Properties predicted by machine learning for possibly hypothetical materials:

Calculations on non-crystalline As30Ge26Se44 with ML-r2SCAN+rVV10 (remark: a learned potential made the glass) yield a tensile modulus of 22.8 GPa.

With ML-r2SCAN+rVV10, we obtain for non-crystalline Al0.61Lu0.39OxNy (N/(N+O) = 0.5) (remark: a learned potential made the glass) a tensile modulus of 153 GPa.

With ML-r2SCAN+rVV10, we obtain for amorphous Nb37Fe35Zr28 oxide (remark: a learned potential made the glass) a tensile modulus of 97 GPa.

With ML-r2SCAN+rVV10, we obtain for amorphous In36Pb25Si21Sn18 oxide (remark: a learned potential made the glass) a tensile modulus of 68 GPa.

Calculations on amorphous P41Si30Hf15As14 oxide with ML-r2SCAN+rVV10 (remark: a learned potential made the glass) yield a tensile modulus of 60 GPa.

Calculations on amorphous P11Se84S5 with ML-r2SCAN+rVV10 (remark: a learned potential made the glass) yield a tensile modulus of 12.2 GPa.

With ML-r2SCAN+rVV10, we obtain for non-crystalline Si0.81P0.13La0.06OxNy (N/(N+O) = 0.3) (remark: a learned potential made the glass) a tensile modulus of 106 GPa.

Calculations on non-crystalline Ti0.87Pb0.13O1.87 with ML-r2SCAN+rVV10 (remark: a learned potential made the glass) yield a tensile modulus of 103 GPa.